Surrogate-model predictions

Cu migration by the interstitial mechanism in Y2O3 in Ia-3 (bixbyite, charge +2) was studied in ML-predicted r²SCAN, where its migration barrier equals 0.91 eV.
Within estimated r²SCAN, cobalt diffusing interstitially in corundum Al2O3 (q = +2) is found to have a migration barrier of 3.19 eV.
Diffusion of gallium-site lithium via gallium vacancies in wurtzite GaN (q = -5) was studied in ML-estimated HSE06, where its migration barrier equals 1.92 eV.
Within surrogate HSE06, N migration by the vacancy mechanism in HfO2 in P21/c (monoclinic, on O's site, paired with a vacancy of O, charge -1) is found to have a migration barrier of 3.17 eV.
Diffusion of carbon-site indium via carbon vacancies in 4H-SiC (q = +1) was studied in estimated r²SCAN, where its migration barrier equals 6.54 eV.
Within ML-r²SCAN, gallium diffusing interstitially in diamond-cubic Ge (q = 0) is found to have a migration barrier of 1.09 eV.
Within ML-r²SCAN, aluminum diffusing interstitially in cuprite Cu2O (q = +3) is found to have a migration barrier of 0.74 eV.
Chlorine diffusing interstitially in bulk 2H-WS2 (q = -1) was studied in ML-estimated HSE06, where its migration barrier equals 1.02 eV.